Task: estimate the ML-DFT-r2SCAN result for CaZr2In3Fe (P-6m2).
Answer: shear modulus μ 39.9 GPa

Q: What does ML-DFT-r2SCAN give for Os4Pd4Ge (P-1, No. 2)?
A: The shear modulus μ is 87 GPa.